Properties predicted by machine learning for possibly hypothetical materials (not simulated directly).

trigonal La<sub>2</sub>O<sub>3</sub> (01-13) [#164] by ML-RPBE -> RPBE-calculated hydrogen adsorption energy ΔE_H* 0.90 eV
orthorhombic Zr<sub>8</sub>C<sub>5</sub>O<sub>4</sub> (001) [#71] by ML-r²SCAN -> adsorption energy E<sub>ads</sub> of H at the r2SCAN level 0.16 eV